# Surrogate-model predictions (not first-principles results)

[ML-DFT-r2SCAN] Li2AuAl intermetallic in Pmma: predicted band-gap energy = 0.0 eV